Formula; Functional; Work of separation without relaxation [J m⁻²]
monolayer α-In2Se3 (tetrahedral In down) on Ru(10-10); ML-r2SCAN+rVV10; 4.29
monolayer ZrS3 on Os(10-10); ML-r2SCAN+rVV10; 4.11
monolayer GaS supported on Cu3Au(111); ML-r2SCAN+rVV10; 0.50
monolayer ZrSe3 supported on Sn(100); ML-r2SCAN+rVV10; 0.69
monolayer GaSe on PtTe; ML-r2SCAN+rVV10; 0.28
monolayer HfSe2 supported on Tl(10-10); ML-r2SCAN+rVV10; 0.48
monolayer WSSe (Se side down) on Ti3C2Cl2; ML-r2SCAN+rVV10; 0.29
monolayer α-In2Se3 (octahedral In down) supported on Sn(100); ML-r2SCAN+rVV10; 0.46
monolayer GeSe supported on Mo(100); ML-r2SCAN+rVV10; 4.95
monolayer SnO on TaS2; ML-r2SCAN+rVV10; 0.26
monolayer GeSe supported on Sn(101); ML-r2SCAN+rVV10; 0.51
monolayer InSe supported on Ta2Se; ML-r2SCAN+rVV10; 0.30
monolayer MoSSe (Se side down) on Ni(110); ML-r2SCAN+rVV10; 1.41
monolayer phosphorene supported on VS2; ML-r2SCAN+rVV10; 0.33
monolayer WSi2N4 supported on Pb(100); ML-r2SCAN+rVV10; 0.28
monolayer MoSSe (S side down) supported on TiS2; ML-r2SCAN+rVV10; 0.29
monolayer GeSe supported on TiTe2; ML-r2SCAN+rVV10; 0.33
monolayer GeS supported on Sb(01-12); ML-r2SCAN+rVV10; 0.40
monolayer ZrSe2 supported on W(110); ML-r2SCAN+rVV10; 1.82
monolayer BiOCl supported on TaS2; ML-r2SCAN+rVV10; 0.23
monolayer WS2 on MoSi2(110); ML-r2SCAN+rVV10; 0.65
monolayer GaSe supported on Td-MoTe2; ML-r2SCAN+rVV10; 0.23
monolayer PtS2 supported on NbC(100); ML-r2SCAN+rVV10; 1.12
monolayer GaTe supported on ZrSiSe; ML-r2SCAN+rVV10; 0.28
monolayer PtSe2 on Cd(10-10); ML-r2SCAN+rVV10; 0.50
monolayer SnS supported on Ru(0001); ML-r2SCAN+rVV10; 2.34
monolayer GaSe supported on NiAl(110); ML-r2SCAN+rVV10; 0.32
monolayer GeS supported on Ta(100); ML-r2SCAN+rVV10; 5.67
monolayer ZrS2 on Mo(110); ML-r2SCAN+rVV10; 2.50
monolayer α-In2Se3 (octahedral In down) supported on Mg(10-10); ML-r2SCAN+rVV10; 2.40
monolayer GaS supported on Sc(0001); ML-r2SCAN+rVV10; 5.98
monolayer ZrSe2 supported on Ca2N; ML-r2SCAN+rVV10; 1.97